# Machine-learning estimates for real and hypothetical materials (not calculations)

## rhombohedral Ca$_2$Hf$_7$O$_{16}$ (No. 148), iridium at the hafnium position
ML-r2SCAN with HSE06 band edges results
remark: further charges may be stable
transition level above valence band (+1/0): 1.79 eV

## monoclinic ZnZrTa$_2$O$_8$ (No. 3), neodymium at the zinc position
ML-r2SCAN with HSE06 band edges results
remark: further charges may be stable; 4f levels left out
transition level above valence band (+1/0): 4.75 eV

## tetragonal ordered AlAs$_{0.5}$P$_{0.5}$ (No. 115), interstitial arsenic
ML-r2SCAN+rVV10 with HSE06 band edges results
remark: further charges may be stable
transition level above valence band (+1/0): 1.12 eV

## monoclinic SrMoO$_4$ (strontium molybdate) (No. 14), praseodymium at the strontium position
ML-r2SCAN with HSE06 band edges results
remark: further charges may be stable; 4f levels left out
transition level above valence band (+1/0): 4.74 eV

## orthorhombic Zn$_2$GaO$_2$N (No. 36), nickel at the zinc position
ML-r2SCAN with HSE06 band edges results
remark: further charges may be stable
transition level above valence band (+1/0): 1.05 eV

## Pa2O3(SeO4)2 (P-62m), F on O's site
ML-r2SCAN with HSE06 band edges results
remark: further charges may be stable
transition level above valence band (+1/0): 2.55 eV

## triclinic Li$_2$W$_2$O$_7$ (lithium ditungstate) (No. 2), silver at the lithium position
ML-DFT-HSE06 results
remark: further charges may be stable
transition level above valence band (+1/0): 1.62 eV

## tetragonal MgGa$_2$SiAs$_4$ (No. 121), titanium at the magnesium position
ML-r2SCAN with HSE06 band edges results
remark: further charges may be stable
transition level above valence band (+1/0): 0.94 eV

## tetragonal MgBeS$_2$ (No. 122), sodium at the magnesium position
ML-r2SCAN with HSE06 band edges results
remark: further charges may be stable
transition level above valence band (+1/0): 0.54 eV

## NaZn3GaSe5 (P212121), Na on Zn's site
ML-DFT-HSE06 results
remark: further charges may be stable
transition level above valence band (+1/0): 0.12 eV

## monoclinic ordered AgInTe$_{1.5}$S$_{0.5}$ (No. 5), manganese at the indium position
ML-DD-RSH-CAM results
remark: further charges may be stable
transition level above valence band (+1/0): 0.01 eV

## tetragonal AgInSe$_2$ (silver indium selenide) (No. 122), indium-on-selenium antisite
ML-DFT-HSE06 results
remark: further charges may be stable
transition level above valence band (+1/0): 0.81 eV

## triclinic Na$_4$SnO$_4$ (sodium orthostannate) (No. 2), interstitial oxygen
ML-r2SCAN with HSE06 band edges results
remark: further charges may be stable
transition level above valence band (+1/0): 0.97 eV

## orthorhombic FrTaTeO$_6$ (No. 74), copper interstitial
ML-r2SCAN with HSE06 band edges results
remark: further charges may be stable
transition level above valence band (+1/0): 3.60 eV

## orthorhombic Na$_2$PtSe$_2$ (No. 36), bromine at the selenium position
ML-r2SCAN with HSE06 band edges results
remark: further charges may be stable
transition level above valence band (+1/0): 1.16 eV

## orthorhombic YInO$_3$ (yttrium indium oxide) (No. 62), fluorine at the oxygen position
ML-DFT-HSE06 results
remark: further charges may be stable
transition level above valence band (+1/0): 4.30 eV